Estimates, from a fitted model

Columns: ML-estimated band-gap energy [eV]; ML-estimated atomic volume [Å³]; ML-estimated thermal conductivity [W/(m K)]
BaSrSiSe4: 3.18 29.1 0.79
K3NbS4: 3.12 29.1 1.25
Ba2ScV2ClO8: 3.13 16.54 1.90
Ba5Au1.74B1.26O9F: 2.54 17.28 1.23
Sr0.75Ca0.25ZnSO: 3.61 18.40 2.06
Na3Tb2Fe3Se6S3: 0.93 23.5 1.33
Al0.86Er0.14N: 4.87 11.19 5.4
BaZnTeF: 2.19 24.6 1.46
Zn0.08Cd0.92O (space group No. 186): 2.41 14.03 5.9
Nd1.8La0.2NaRuO6: 1.35 12.96 1.92
CoGaSeO6: 2.85 10.83 5.9
Cu2Pr3Sb3O14: 2.41 12.80 3.10
LiCuB14: 1.70 7.82 23.3
NdTlS2: 2.06 27.3 1.23
CaP: 1.11 24.3 3.99
Ba0.5Sr0.5Zr0.71Ti0.29O3: 3.65 13.70 2.62
Cs2In3AgSe6: 1.79 32.8 0.493
BaLi2GeO4: 5.62 12.96 2.95
Cd1.4EuMg0.6Sb2: 0.52 29.3 1.77
Sr0.08Ca3.92As2O: 1.73 22.8 1.91
Bi3Se2AsO11: 3.54 14.66 1.13
K2IrO3: 0.36 16.15 2.55
LaAgSeS (space group No. 122): 2.03 24.3 0.86
Cd3Te3O10: 3.38 13.92 1.59
AuF4: 2.41 13.95 2.25
Na3Zn(FeO2)5: 1.88 11.91 4.36
SrEr0.5Sm0.5CuS3: 2.29 21.8 1.22
MoCl4: 1.48 23.9 3.15
Ag3AlF6: 3.89 13.07 1.02
Al0.98In0.02N: 5.78 10.53 52
CsHgF2.81Br0.19: 3.41 20.4 1.00
RuS0.05Se1.95: 0.90 17.30 9.3